ML-r2SCAN predicts that Na2HoWO4(PO4) [R3m] has an electron effective mass m* of 3.4 m0.
ML-r2SCAN+rVV10 predicts that Ca$_{3}$GeSe$_{4}$ [Cmmm, no. 65] has an electron effective mass m* of 0.37 m0.
ML-r2SCAN+rVV10 predicts that B2 potassium bromide has an electron effective mass m* of 0.33 m0.
ML-r2SCAN predicts that GdTa$_{2}$O$_{6}$ [P-1, no. 2] has an electron effective mass m* of 4.6 m0.
ML-r2SCAN+U predicts that BaMo$_{3}$(BO$_{3}$)$_{4}$ [P1, no. 1] has an electron effective mass m* of 11.9 m0.
ML-r2SCAN gives BaSc$_{2}$Ti$_{3}$O$_{10}$ [P2$_{1}$/m, no. 11] an electron effective mass m* of 1.88 m0.
ML-HSE06 with spin-orbit coupling where it matters, over all directions gives LiAl$_{6}$Te$_{2}$P$_{3}$S$_{3}$ [Pmc2$_{1}$, no. 26] an electron effective mass m* of 0.45 m0.
ML-r2SCAN gives La$_{4}$NS$_{3}$Cl$_{3}$ [P6$_{3}$mc, no. 186] an electron effective mass m* of 5.1 m0.
ML-r2SCAN+rVV10 predicts that CsTlZn$_{2}$Cl$_{8}$ [R-3, no. 148] has an electron effective mass m* of 1.28 m0.
ML-r2SCAN+rVV10 predicts that La$_{2}$InS$_{4}$Cl [Cc, no. 9] has an electron effective mass m* of 1.46 m0.
ML-r2SCAN+rVV10 predicts that CsCaPS$_{4}$ [Pbcm, no. 57] has an electron effective mass m* of 0.94 m0.
ML-r2SCAN predicts that YBi$_{2}$O$_{4}$F [Pmm2, no. 25] has an electron effective mass m* of 0.35 m0.
ML-HSE06 with spin-orbit coupling where it matters, over all directions predicts that ordered Al$_{0.5}$Ga$_{2.5}$SnOs$_{2}$ [P2$_{1}$3, no. 198] has an electron effective mass m* of 1.25 m0.
ML-r2SCAN+rVV10 gives Sr3Sn2P4 [C2/c] an electron effective mass m* of 0.47 m0.
ML-r2SCAN+rVV10 predicts that S$_{4}$H$_{3}$KN$_{2}$O$_{4}$ [P2$_{1}$, no. 4] has an electron effective mass m* of 7.0 m0.
ML-r2SCAN+rVV10 gives CsErCdS$_{3}$ [Cmcm, no. 63] an electron effective mass m* of 0.57 m0.
ML-r2SCAN+rVV10 predicts that BaMgMo$_{6}$S$_{8}$ [P1, no. 1] has an electron effective mass m* of 1.82 m0.
ML-r2SCAN gives CaAc$_{2}$Cu$_{2}$O$_{7}$ [I4/mmm, no. 139] an electron effective mass m* of 0.93 m0.
ML-r2SCAN+rVV10 predicts that PdSeO$_{3}$ (palladium selenite) [P2$_{1}$/m, no. 11] has an electron effective mass m* of 2.00 m0.
ML-r2SCAN+U predicts that K$_{2}$MgMnF$_{6}$ [R3, no. 146] has an electron effective mass m* of 0.54 m0.
ML-r2SCAN gives Sr$_{2}$Al$_{2}$O$_{5}$ [Imma, no. 74] an electron effective mass m* of 0.48 m0.
ML-r2SCAN+rVV10 gives HgZn$_{6}$O$_{7}$ [R3, no. 146] an electron effective mass m* of 0.171 m0.
ML-r2SCAN gives Y$_{2}$Te$_{3}$O$_{11}$ [P2$_{1}$/c, no. 14] an electron effective mass m* of 1.63 m0.
ML-r2SCAN predicts that Ca$_{4}$Mg$_{2}$In$_{4}$Bi$_{2}$O$_{17}$ [P-3, no. 147] has an electron effective mass m* of 0.42 m0.
ML-r2SCAN+rVV10 predicts that Cs$_{3}$NbTe$_{4}$ [I-43m, no. 217] has an electron effective mass m* of 0.99 m0.
ML-r2SCAN predicts that Ba$_{3}$BeTa$_{2}$O$_{9}$ [P6$_{3}$/mmc, no. 194] has an electron effective mass m* of 1.33 m0.
ML-r2SCAN gives Ag$_{2}$PtF$_{6}$ [P2$_{1}$/c, no. 14] an electron effective mass m* of 3.2 m0.
ML-r2SCAN+rVV10 predicts that C$_{15}$H$_{7}$F$_{3}$N$_{2}$OS [P-4m2, no. 115] has an electron effective mass m* of 5.0 m0.
ML-r2SCAN+U gives SrW5O7F [R3m] an electron effective mass m* of 3.4 m0.
ML-r2SCAN+rVV10 gives C$_{3}$H$_{9}$Cl$_{4}$OSb [C2/c, no. 15] an electron effective mass m* of 2.38 m0.
ML-r2SCAN predicts that CaUF5 [C2/c] has an electron effective mass m* of 2.32 m0.
ML-r2SCAN+U predicts that Lu$_{2}$Mn$_{2}$O$_{5}$ [Pnnm, no. 58] has an electron effective mass m* of 0.44 m0.